Machine-learning estimates, not calculations

1. film of AuSn(101̄0) [P6₃/mmc] on ZrC(100) [Fm3̄m]: ML-estimated r2SCAN+rVV10 interface separation energy 1.68 J m⁻²
2. CaF₂(110) (fluorite type) with an AgMg(110) overlayer: ML-estimated r2SCAN+rVV10 (remark: this method failed a lab check: a work of adhesion's change between two substrates) work of interfacial separation per unit area 0.65 J m⁻²
3. Fd-3m HfW2(111) on P-6m2 ZrTe(10-10): ML-estimated r2SCAN+rVV10 interface separation energy 2.39 J m⁻²
4. R-3m KErS2(0001) on R-3m La2GeI2(0001): ML-estimated r2SCAN+rVV10 interface separation energy 0.24 J m⁻²